Estimated by a model fitted to DFT

{"compound": "hexagonal MoTe₂(0001)/monoclinic TiS₃(101̄) junction", "method": "estimated r2SCAN+rVV10", "work of separation (WoS) [J/m^2]": 0.33}
{"compound": "cubic Nb₃Pt(110)/WC-type ZrTe(101̄0) junction", "method": "estimated r2SCAN+rVV10", "work of separation (WoS) [J/m^2]": 2.14}
{"compound": "Li(110) on ZrN(110) (rock salt structure)", "method": "estimated r2SCAN+rVV10", "remark": "this method has passed no lab check, and failed one on pairs that react", "interfacial cleavage energy [J/m^2]": 2.3}
{"compound": "β-BaCu₄S₃(011)/cubic BaSnO₃(110) junction", "method": "estimated r2SCAN+rVV10", "work of separation (WoS) [J/m^2]": 1.07}
{"compound": "TiN(001) on LiAlO₂(100) (γ-LiAlO2 structure)", "method": "estimated r2SCAN+rVV10", "remark": "this method failed a lab check: a work of adhesion's change between two substrates", "interfacial cleavage energy [J/m^2]": 0.78}
{"compound": "P6/mmm YSi2(11-20) on I4/mmm Th2N2Te(101)", "method": "estimated r2SCAN+rVV10", "remark": "this method failed a lab check: work of separation", "work of separation (WoS) [J/m^2]": 1.05}
{"compound": "trigonal SiTe₂(101̄0)/antifluorite Ir₂P(111) junction", "method": "estimated r2SCAN+rVV10", "work of separation (WoS) [J/m^2]": 2.38}
{"compound": "I41/amd Sn(110) on Immm Na2PtO2(001)", "method": "estimated r2SCAN+rVV10", "remark": "this method failed a lab check: work of separation", "work of separation (WoS) [J/m^2]": 0.48}
{"compound": "P2/c MgWO4(110) on Pca21 ZrO2(110)", "method": "estimated r2SCAN+rVV10", "work of separation (WoS) [J/m^2]": 2.93}
{"compound": "Cmcm ZrSi2(001) on Fm-3m CeO2(110)", "method": "estimated r2SCAN+rVV10", "remark": "this method failed a lab check: work of separation", "work of separation (WoS) [J/m^2]": 1.67}
{"compound": "fcc Co(111)/tetragonal Sn(110) junction", "method": "estimated r2SCAN+rVV10", "work of separation (WoS) [J/m^2]": 2.52}
{"compound": "Pt(001) on NiSi₂(111) (fluorite structure)", "method": "estimated r2SCAN+rVV10", "remark": "this method has passed no lab check, and failed one on pairs that react", "interfacial cleavage energy [J/m^2]": 4.39}